# A fitted model's guesses for real and hypothetical materials

compound  space group  case  method  remark  result
Ca₃CuPd₅  #65  -  ML-r²SCAN  -  predicted band gap 0.00 eV
TiCrK₂TeS₃  #8  substitutional arsenic impurity at the chromium site (AsCr)  ML-DD-RSH-CAM  further charges may be stable  transition level above valence band (+1/0) 0.74 eV